Machine-learning estimates, not calculations

{"formula": "CuZn(110) on LaAlO3(11−20) (rhombohedral perovskite structure)", "xc": "ML-r2SCAN+rVV10", "remark": "this method failed a lab check: a work of adhesion's change between two substrates", "work of separation [J/m²]": 1.1}
{"formula": "I4/m Ba2CaWO6(110) on P4/nmm CaHI(001)", "xc": "ML-r2SCAN+rVV10", "work of separation [J/m²]": 0.3}
{"formula": "monoclinic TaAs2 (10-1) covered by orthorhombic PdGe (101)", "xc": "ML-r2SCAN+rVV10", "work of separation [J/m²]": 2.1}
{"formula": "rhombohedral B6P (0001) covered by hexagonal Hf3Al3C5 (0001)", "xc": "ML-r2SCAN+rVV10", "remark": "this method failed a lab check: work of separation", "work of separation [J/m²]": 3.4}
{"formula": "monoclinic TaSb2 (001) covered by hexagonal MgB2 (0001)", "xc": "ML-r2SCAN+rVV10", "work of separation [J/m²]": 4.4}
{"formula": "P63/mmc ScTe(10-10) on R-3m Bi(0001)", "xc": "ML-r2SCAN+rVV10", "work of separation [J/m²]": 0.3}
{"formula": "orthorhombic Sr2Si (100) covered by orthorhombic Ru2Si (001)", "xc": "ML-r2SCAN+rVV10", "remark": "this method failed a lab check: work of separation", "work of separation [J/m²]": 2}
{"formula": "P63/mmc Be(0001) on Pm-3m YbIn(110)", "xc": "ML-r2SCAN+rVV10", "work of separation [J/m²]": 2.3}
{"formula": "orthorhombic Mo2C (101) covered by hexagonal TiB2 (0001)", "xc": "ML-r2SCAN+rVV10", "work of separation [J/m²]": 5.2}
{"formula": "TiSi-terminated Ti5Si3 (10−11) with a Hf (0001) overlayer", "xc": "ML-r2SCAN+rVV10", "remark": "this method has passed no lab check, and failed one on pairs that react", "work of separation [J/m²]": 3.6}
{"formula": "tetragonal Ba4As2O (001) covered by rhombohedral MoS2 (0001)", "xc": "ML-r2SCAN+rVV10", "work of separation [J/m²]": 0.5}
{"formula": "cubic HfN (100) covered by tetragonal NbP (001)", "xc": "ML-r2SCAN+rVV10", "work of separation [J/m²]": 5.1}
{"formula": "orthorhombic Ca3GeO (121) covered by cubic Si (110)", "xc": "ML-r2SCAN+rVV10", "work of separation [J/m²]": 1.9}
{"formula": "cubic ZnS (111)A covered by hexagonal Zr5Si3 (0001)", "xc": "ML-r2SCAN+rVV10", "remark": "this method failed a lab check: work of separation", "work of separation [J/m²]": 2.2}
{"formula": "tetragonal ZnCN2 (110) covered by tetragonal MoSi2 (101)", "xc": "ML-r2SCAN+rVV10", "remark": "this method failed a lab check: work of separation", "work of separation [J/m²]": 0.8}
{"formula": "cubic ZnS (100) covered by cubic ZrB12 (100)", "xc": "ML-r2SCAN+rVV10", "remark": "this method failed a lab check: work of separation", "work of separation [J/m²]": 1.8}
{"formula": "hexagonal WS2 (0001) covered by cubic Pd3Sn (100)", "xc": "ML-r2SCAN+rVV10", "remark": "this method failed a lab check: work of separation", "work of separation [J/m²]": 1.4}
{"formula": "rhombohedral ZnPdF6 (0001) covered by bcc Mo (110)", "xc": "ML-r2SCAN+rVV10", "remark": "this method failed a lab check: work of separation", "work of separation [J/m²]": 5.2}
{"formula": "tetragonal Zr2Si (101) covered by ZrSi2-type HfGe2 (010)", "xc": "ML-r2SCAN+rVV10", "work of separation [J/m²]": 3.1}
{"formula": "β′-NbRu (101) covered by cubic TbHg (100)", "xc": "ML-r2SCAN+rVV10", "work of separation [J/m²]": 3.2}
{"formula": "hexagonal Co (0001) covered by orthorhombic Y4C5 (010)", "xc": "ML-r2SCAN+rVV10", "work of separation [J/m²]": 3.2}
{"formula": "tetragonal CuGaS2 (110) covered by cubic ScAs (100)", "xc": "ML-r2SCAN+rVV10", "remark": "this method failed a lab check: work of separation", "work of separation [J/m²]": 1}
{"formula": "tetragonal Cu2ZnSnSe4 (001) covered by cubic GaP (110)", "xc": "ML-r2SCAN+rVV10", "work of separation [J/m²]": 0.8}
{"formula": "cubic NaF (100) covered by cubic NaCl (100)", "xc": "ML-r2SCAN+rVV10", "work of separation [J/m²]": 0.2}
{"formula": "monoclinic Pd7Se2 (001) covered by hexagonal MoN (10-10)", "xc": "ML-r2SCAN+rVV10", "work of separation [J/m²]": 2.8}
{"formula": "L10 MnPt (001) covered by α-MoB (001)", "xc": "ML-r2SCAN+rVV10", "work of separation [J/m²]": 4.3}
{"formula": "cubic SnF3 (110) covered by orthorhombic Zn2SnO4 (010) [spinel (110)]", "xc": "ML-r2SCAN+rVV10", "work of separation [J/m²]": 1.7}
{"formula": "Re-terminated ReB2 (0001) with a CuZn (110) overlayer", "xc": "ML-r2SCAN+rVV10", "remark": "this method has passed no lab check, and failed one on pairs that react", "work of separation [J/m²]": 3.9}
{"formula": "hexagonal Si3N4 (10-10) covered by orthorhombic YSi (001)", "xc": "ML-r2SCAN+rVV10", "remark": "this method failed a lab check: work of separation", "work of separation [J/m²]": 2.4}
{"formula": "cubic CaO (100) covered by cubic RuSi (100)", "xc": "ML-r2SCAN+rVV10", "work of separation [J/m²]": 1.5}
{"formula": "tetragonal Mn2Au (001) covered by orthorhombic NiSi (011)", "xc": "ML-r2SCAN+rVV10", "work of separation [J/m²]": 3.3}
{"formula": "Pm-3m SmRh(111) on P-3m1 Ba5Ta4O15(0001)", "xc": "ML-r2SCAN+rVV10", "remark": "this method failed a lab check: work of separation", "work of separation [J/m²]": 1.7}